Rough figures, taken from calculations and perturbed at random.

At the approximate dielectric-dependent hybrid + spin-orbit coupling level, the hole barrier from the first layer into the second for the NaTaO₃/NaTa₀.₅Nb₀.₅O₃ heterojunction grown on SrTiO₃(001) is -0.2 eV.
The value we adopt for the approximate r²SCAN energy relative to the main interface site (in place of Ga, in the third atomic layer of GaN) of interfacial Mn occupying Ga or In lattice sites in the In₀.₂₅Ga₀.₇₅N/GaN(0001) heterostructure (2.85 x 10^14 cm^-2) (remark: a nearly equal site gives another shift) is 0.1 eV.
System: BiOCl/ZrSeS bilayer (remark: this method failed a lab check: barrier for holes); functional: approximate r2SCAN+rVV10 with HSE06 band edges; hole barrier from the lower sheet into the upper: about 1.92 eV.
For the oxygen-oxygen pair (Oᵢ–Oᵢ) in baddeleyite-type hafnium dioxide, we find the approximate HSE06 binding energy (positive if they attract) (O_i(-2) + O_i(0) → O_i–O_i(-2)) to be 0.61 eV.
What does approximate HSE06 give for the binding energy (positive if they attract) (between neutral defects) of the strontium-yttrium pair (Sr_Hf–Y_Zr) in ordered Hf₀.₅Zr₀.₅O₂ (#7, ordered alloy) (remark: the host may rearrange around Sr_Hf–Y_Zr(0))? 0.21 eV.
What does approximate HSE06 (VASP, unrelaxed) give for the segregation energy from the bulk of wide sample 2 of the Si₀.₅Ge₀.₅/amorphous Ti₀.₅₀(Si,Ge)0.50 junction with Ge replaced by P at site 7 of atomic plane 1 (neighbour shell of 3 Ti, 1 Ge and 2 Si)? about -1.2 eV.
When platinum interstitial migration in zircon-type ZrSiO₄ (q=+2) is treated with approximate r²SCAN, the upper bound on the migration barrier (in all three dimensions) is 2.60 eV.
For Cu on Ga's site next to interstitial H in zinc-blende GaAs (F-43m), approximate HSE06 gives the binding energy (positive if they attract) (Cu_Ga(-2) + H_i(+1) → Cu_Ga–H_i(-1)) as about 1.6 eV.
With approximate r2SCAN+rVV10 with HSE06 band edges, the hole barrier from the lower sheet into the upper for PbO/SrFI bilayer (remark: this method failed a lab check: barrier for holes) is -1.95 eV.
The approximate HSE06 number for the metastable transition level below conduction band (0/-1) of the nitrogen-hydrogen pair (N_O–Hᵢ) in zircon-type hafnium(IV) silicate is -0.4 eV.
This section concerns arsenic occupying germanium or silicon sites at the interface of silicon grown on (001)-oriented Si₀.₇₅Ge₀.₂₅ (1.66 x 10^14 cm^-2) (remark: the alloy is an ordered stand-in), whose energy relative to the main interface site (in place of Ge, in the third atomic layer of Si0.75Ge0.25) in approximate r²SCAN is about 0.0 eV.
Note that the approximate PBE0 transition level above valence band (-1/-3) for the magnesium-hydrogen pair (Mg_Si–Hᵢ) in alpha-quartz silicon(IV) oxide (#154) (remark: Mg_Si–H_i(-3) is lower with its parts further apart; the host may rearrange around Mg_Si–H_i(-3); Mg_Si–H_i(-3) may not be converged) is 7.4 eV.
For a system consisting of Li on Mg's site next to interstitial H in MgO (Fm-3m), the approximate HSE06 binding energy (positive if they attract) (between neutral defects) is about 6.5 eV.
